Surrogate-model predictions for known or invented materials (not calculations):

crystal; symmetry; functional; electronic permittivity
Ag1 As2 Li1 Ni2 O8; C2/c; ML-HSE; 3.51